Q: What does an ML model of a learned potential give for melt-quenched amorphous 55La2O3-41.9SiO2-3.1TiO2 (mol%)?
A: The mass density ρm is 5.37 g/cm³.

Q: What does an ML model of a learned potential give for melt-quenched amorphous 36.1Ta2O5-46.3MgO-9.5TiO2-8.2SiO2 (mol%)?
A: The mass density ρm is 5.74 g/cm³.

Q: What does an ML model of a learned potential give for amorphous La59Si31Ti10 oxide?
A: The mass density ρm is 5.06 g/cm³.

Task: estimate the ML model of a learned potential result for amorphous Si43Al30Sr27 oxide.
Answer: mass density ρm 3.08 g/cm³

Q: What does an ML model of a learned potential give for melt-quenched amorphous Sb27S30Se43?
A: The mass density ρm is 4.44 g/cm³.

Task: estimate the ML model of a learned potential result for melt-quenched amorphous Ge26Sb17S57.
Answer: mass density ρm 3.52 g/cm³

Q: What does an ML model of a learned potential give for melt-quenched amorphous Ge0.91Mg0.09O1.015N0.596?
A: The mass density ρm is 3.85 g/cm³.

Task: estimate the ML model of a learned potential result for amorphous Cr53Si30La17 oxynitride with 16% N.
Answer: mass density ρm 4.04 g/cm³

Task: estimate the ML model of a learned potential result for melt-quenched amorphous Ge46Te38S16.
Answer: mass density ρm 4.89 g/cm³

Q: What does an ML model of a learned potential give for melt-quenched amorphous 75SiO2-13.8Al2O3-11.2Y2O3 (mol%)?
A: The mass density ρm is 2.85 g/cm³.

Q: What does an ML model of a learned potential give for amorphous Ta43Si38Y19 oxynitride with 29% N?
A: The mass density ρm is 5.66 g/cm³.

Task: estimate the ML model of a learned potential result for amorphous Si53Al32Y15 oxide.
Answer: mass density ρm 2.84 g/cm³